According to ML-r²SCAN, NbLaCa2N4 (space group Pbcn, no. 60) has an ε∞ of 5.93.
According to ML-r²SCAN, Sc6Ca2SrS12O36 (space group R3m, no. 160) has an ε∞ of 2.99.
According to ML-r2SCAN0, WMgLu2O4N2 (space group P2_1, no. 4) has an ε∞ of 4.51.
According to ML-HSE, YLi2S3 (space group P-1, no. 2) has an ε∞ of 4.81.
According to ML-r²SCAN, SnCoSr2S4O16 (space group R-3m, no. 166) has an ε∞ of 2.94.
At the ML-r²SCAN level, BrSiAs (space group P3m1, no. 156) shows an optical dielectric constant calculated with r2SCAN of 6.41.
At the ML-r²SCAN level, Ta2In2SrN6 (space group C2/m, no. 12) shows an ε∞ of 7.45.
According to ML-r²SCAN, MgNb2O6 (magnesium niobate) (space group P2_1/m, no. 11) has an ε∞ of 4.53.
At the ML-r²SCAN level, HgSr2Se3 (space group C2/c, no. 15) shows an optical dielectric constant calculated with r2SCAN of 6.36.
According to ML-HSE, MoMnTlF6 (space group P-31c, no. 163) has an ε∞ of 2.39.
According to ML-HSE06, on the structure from r2SCAN+rVV10, MoMg4Se5 (space group I-4, no. 82) has an ε∞ of 5.11.
According to ML-r²SCAN, RuSbAs (space group Pmn2_1, no. 31) has an ε∞ of 21.3.
At the ML-r²SCAN level, Mn2O5Te (space group C2/m, no. 12) shows an ε∞ of 4.38.
According to ML-r2SCAN+U and HSE06, Fe2PO6 (space group P1, no. 1) has an ε∞ of 4.02.
At the ML-r²SCAN level, Rb3LaTaAs3O11 (space group P1) shows an optical dielectric constant calculated with r2SCAN of 3.13.
At the ML-HSE level, Ge3N4 (germanium(IV) nitride) (space group P6_3/m, no. 176) shows an ε∞ of 4.54.
According to ML-HSE, NiOHF (space group R3m, no. 160) has an ε∞ of 2.71.
At the ML-HSE level, HfAuAgS4 (space group Cm, no. 8) shows an ε∞ of 8.6.
At the ML-HSE level, MnMgB2O5 (space group P2_1, no. 4) shows an ε∞ of 2.84.
According to ML-r2SCAN+U and HSE06, Al2NiGePb2O8 (space group C2, no. 5) has an ε∞ of 3.91.
According to ML-HSE, PbIF (space group P4/nmm) has an ε∞ of 5.37.
According to ML-HSE, RbInMo2O8 (rubidium indium molybdate) (space group P-3m1, no. 164) has an ε∞ of 2.74.
At the ML-HSE level, ScW(PO4)3 (space group R-3) shows an ε∞ of 3.08.
According to ML-r2SCAN and r2SCAN+rVV10, SnBS3 (space group P21/c) has an ε∞ of 6.93.